At the ML-HSE06 level, the (21-30) surface of MnInO3 in P63/mmc (from the bulk band edges) shows an ionization potential of 5.84 eV. At the ML-HSE06 level, Al2 C1 O1 Y6 in Fm-3m, cubic shows a predicted energy gap of 0.00 eV.